Estimates, from a fitted model

It is well established that the ML-estimated band gap energy of Li4Sn0.9Si0.1Te4 is 1.61 electron volts.